Estimated by a model fitted to DFT

At the estimated r2SCAN level, C migration by the vacancy mechanism in In2O3 (Ia-3) (bixbyite, on O's site, paired with a vacancy of O, charge 0) shows a migration barrier of 1.98 eV.

According to ML-estimated HSE06, Co migration by the interstitial mechanism in BN (F-43m) (zinc-blende, charge 0) has a migration barrier of 0.73 eV.

At the ML-predicted r2SCAN level, Mo interstitial migration in rutile titanium dioxide (+6 charge state) shows a migration barrier of 1.26 eV.

According to ML-HSE06, Be migration by the interstitial mechanism in Cu2O (Pn-3m) (cuprite, charge 0) has a migration barrier of 0.66 eV.

At the ML-predicted r2SCAN level, Mo interstitial migration in wurtzite aluminum nitride (+1 charge state) shows a migration barrier of 2.03 eV.

At the ML-predicted r2SCAN level, Co interstitial migration in zinc-blende gallium antimonide (neutral) shows a migration barrier of 0.25 eV.

At the ML-r2SCAN level, Pt interstitial migration in fluorite-type calcium fluoride (neutral) shows a migration barrier of 1.06 eV.

According to ML-estimated r2SCAN, N interstitial migration in zinc-blende gallium phosphide (neutral) has a migration barrier of 1.35 eV.

According to ML-r2SCAN, vacancy-assisted diffusion of substitutional Cd on Ti sites in rock-salt titanium nitride has a migration barrier of 3.47 eV.

According to estimated r2SCAN, Pd interstitial migration in monoclinic hafnium oxide (+2 charge state) has a migration barrier of 3.66 eV.

At the ML-estimated HSE06 level, vacancy-assisted diffusion of substitutional Ni on Ga sites in β-gallium oxide (+4 charge state) shows a migration barrier of 2.91 eV.

According to ML-r2SCAN, Bi interstitial migration in rock-salt magnesium oxide (+5 charge state) has a migration barrier of 3.67 eV.

According to ML-predicted HSE06, Cr interstitial migration in zinc-blende cadmium telluride (+2 charge state) has a migration barrier of 0.72 eV.

According to surrogate r2SCAN, Zr interstitial migration in α-quartz silica (+4 charge state) has a migration barrier of 1.08 eV.

According to ML-estimated r2SCAN, Zr migration by the vacancy mechanism in Rh (Fm-3m) (fcc, on Rh's site, paired with a vacancy of Rh) has a migration barrier of 1.91 eV.

According to ML-estimated HSE06, As migration by the interstitial mechanism in BeO (P63mc) (wurtzite, charge 0) has a migration barrier of 1.21 eV.

At the estimated r2SCAN level, S migration by the interstitial mechanism in LiTaO3 (R3c) (rhombohedral, charge 0) shows a migration barrier of 0.75 eV.

At the ML-predicted r2SCAN level, vacancy-assisted diffusion of substitutional Cl on Si sites in 3C-silicon carbide (+1 charge state) shows a migration barrier of 5.37 eV.

At the estimated HSE06 level, Au interstitial migration in orthorhombic yttrium fluoride (+2 charge state) shows a migration barrier of 1.74 eV.

According to ML-predicted r2SCAN, Br migration by the interstitial mechanism in Y3Al5O12 (Ia-3d) (garnet, charge +3) has a migration barrier of 1.41 eV.

According to surrogate r2SCAN, Pd interstitial migration in zinc-blende ZnSe (+1 charge state) has a migration barrier of 0.24 eV.

At the estimated r2SCAN level, Au interstitial migration in zinc-blende ZnTe (-1 charge state) shows a migration barrier of 0.82 eV.

At the ML-predicted r2SCAN level, Be migration by the vacancy mechanism in ZnS (F-43m) (zinc-blende, on Zn's site, paired with a vacancy of Zn, charge -2) shows a migration barrier of 1.57 eV.

According to ML-predicted HSE06, vanadium migration by the interstitial mechanism in SiGe (F-43m) (ordered zinc-blende, charge +2) has a migration barrier of 1.47 eV.

At the ML-estimated r2SCAN level, Mn interstitial migration in θ-alumina (+4 charge state) shows a migration barrier of 1.66 eV.

At the surrogate r2SCAN level, vacancy-assisted diffusion of substitutional Mn on Si sites in fluorite-type nickel disilicide shows a migration barrier of 1.79 eV.

According to ML-HSE06, Sb interstitial migration in diamond-cubic germanium (+3 charge state) has a migration barrier of 1.47 eV.

At the ML-estimated r2SCAN level, Fe interstitial migration in tetragonal zirconia (neutral) shows a migration barrier of 1.43 eV.

According to estimated HSE06, vacancy-assisted diffusion of substitutional Ti on B sites in zinc-blende boron arsenide (+2 charge state) has a migration barrier of 3.92 eV.

According to estimated r2SCAN, Fe interstitial migration in ordered crystalline IGZO (+4 charge state) has a migration barrier of 1.46 eV.

At the ML-estimated HSE06 level, B interstitial migration in α-quartz germanium dioxide (-1 charge state) shows a migration barrier of 2.23 eV.

According to ML-estimated r2SCAN, W interstitial migration in zinc-blende indium phosphide (+3 charge state) has a migration barrier of 1.61 eV.